At the ML-r2SCAN level, MgPd5Sb (P4/mmm, #123) shows a cohesive energy (E_coh) of 4.03 eV/atom.
According to ML-r2SCAN, SrLa4Zn12Ru2Au4 (I-4m2, #119) has a cohesive energy (E_coh) of 3.10 eV/atom.
At the ML-r2SCAN level, TiCrIr6 (P-6m2) shows a cohesive energy (E_coh) of 6.88 eV/atom.
At the ML-r2SCAN level, Y2InN3 (P4/nmm, #129) shows a cohesive energy (E_coh) of 5.39 eV/atom.
At the ML-r2SCAN+rVV10 level, Ba2Rh2Sn (Immm, #71) shows a cohesive energy (E_coh) of 4.39 eV/atom.
According to ML-r2SCAN, Ca2SiO4 (Imma, #74) has a cohesive energy (E_coh) of 6.09 eV/atom.
According to ML-r2SCAN, Li2Mo3Se4 (P1, #1) has a cohesive energy (E_coh) of 4.22 eV/atom.
According to ML-r2SCAN, HfZrN2IBr (P2) has a cohesive energy (E_coh) of 5.80 eV/atom.